# Machine-learning estimates for possibly hypothetical materials

We ran ML-r2SCAN meta-GGA on Rb9CaRu6CO21(1 0 0) (space group P-1, #2) and found that its offset of occupied surface levels above the VB edge is 0.15 eV.

We ran ML-r²SCAN+rVV10 on ordered Ba3As1.5P0.5(1 1 0) (space group P2_1/c, #14) and found that its offset of occupied surface levels above the VB edge is 0.18 eV.

We ran ML-r2SCAN meta-GGA on Zr4SnGe3O16(1 1 1) (space group C2/c, #15) and found that its offset of occupied surface levels above the VB edge is 0.35 eV.

When Sr4SnB4O12(0 0 1) (space group P2_1/c, #14) is calculated with ML-r2SCAN meta-GGA, the offset of occupied surface levels above the VB edge is 0.8 eV.

When AgScPbS4(1 1 0) (space group Imma, #74) is calculated with ML-r2SCAN meta-GGA, the offset of occupied surface levels above the VB edge is 0.16 eV.

We ran ML-r2SCAN meta-GGA on K2PdSe8O26(1 2 2) (space group P-1, #2) and found that its offset of occupied surface levels above the VB edge is 0.20 eV.

We ran ML-r2SCAN meta-GGA on barium copper sulfide fluoride(0 0 1) (space group Pm, #6) and found that its offset of occupied surface levels above the VB edge is 0.24 eV.

When the (001) surface of Sr2Zn(BO3)2 (space group C2/m) is calculated with ML-r2SCAN meta-GGA, the offset of occupied surface levels above the VB edge is 0.19 eV.